Surrogate-model predictions

monoclinic HfO2, complex of sodium replacing a hafnium atom and interstitial nitrogen | estimated HSE06 | binding energy with pair and constituents neutral 4.86 eV
Si2N2O in Cmc21, F substituting for N next to substitutional Zr on the Si sublattice | ML-HSE06 | charge-conserving binding energy for F_N(+2) + Zr_Si(0) → F_N–Zr_Si(+2) 0.85 eV
wurtzite GaN, nearest-neighbor pair of an O_N substitution and Hf at a Ga site | surrogate HSE06 | binding energy at E_F = the conduction band's bottom -0.25 eV
cubic InP in F-43m, complex of La at a site normally held by In and P on the In sublattice at nearest-neighbour separation | estimated HSE06 | binding energy when E_F lies at mid-gap 0.26 eV
β-Ga2O3, -3 state of substitutional La on the Ga sublattice diffusing with a Ga vacancy | surrogate HSE06 | kinetic barrier to long-range diffusion 2.32 eV
monoclinic ZrO2, single Ta atom replacing Zr adjacent to In occupying one Zr site | ML-predicted HSE06 (remark: shallow levels aren't counted) | transition level above valence band (+2/+1) 0.28 eV
cubic diamond (C), Ag occupying one C site directly beside a single C vacancy | ML-HSE06 (remark: shallow levels aren't counted) | transition level above valence band (-2/-3) 4.2 eV
α-Al2O3 in R-3c, nearest-neighbour pair of the Fe_Al substitutional defect and one C atom in place of a host O atom | ML-HSE06 | binding energy (attraction positive) for C_O(+2) + Fe_Al(0) → C_O–Fe_Al(+2) 1.67 eV
β-Si3N4, Lu on Si's site next to interstitial Na | ML-HSE06 | stabilization energy of the pair in Lu_Si(-1) + Na_i(-1) → Lu_Si–Na_i(-2) 0.16 eV
MgO in Fm-3m, nearest-neighbour pair of the C_i defect and Na on the Mg sublattice | ML-predicted HSE06 | complex binding energy, Na_Mg(-1) + C_i(+2) → Na_Mg–C_i(+1) 1.27 eV
alpha-quartz SiO2, complex of magnesium in place of one silicon atom and a V_Si vacancy | ML-estimated HSE06 (remark: shallow levels aren't counted) | ε(0/-1) referenced to the valence band edge 2.92 eV
HfZrO4 in Pc, Lu on Zr's site next to interstitial Li, an ordered alloy | ML-HSE06 | charge-neutral pair binding energy 4.91 eV